Machine-learning estimates, not calculations

[estimated HSE06] monoclinic ZrO2 (P21/c), single Mo atom replacing Zr and the Cr interstitial side by side: equilibrium binding energy at the conduction band's bottom = 0.71 eV
[ML-estimated HSE06] β-Ga2O3, Na occupying one Ga site adjacent to a single Lu atom replacing Ga (remark: shallow levels aren't counted): transition level above valence band (0/-1) = 1.26 eV